Approximate values from a learned model for materials that may not exist (not simulated directly):

C6H10CeN8O [P-1, triclinic] by ML-r2SCAN+rVV10 → effective mass of a hole (m*_h) 14.8 m_0
Ba2ZnP2O8 [P-3m1, trigonal], (01-11) slab by ML-r2SCAN meta-GGA → E_surf 0.55 J m⁻²
ZnSr3O4 [Pmn21, orthorhombic], V_{Sr} center, in the growth that favours it most by ML-r2SCAN with HSE06 band edges (remark: further charges may be stable) → formation energy (E_F = E_g/2) 1.55 eV
non-crystalline Si-Ge-S (28 at.% Ge and 18 at.% S, balance Si) by ML-r2SCAN+rVV10 (remark: a learned potential made the glass) → modulus of elasticity 84 GPa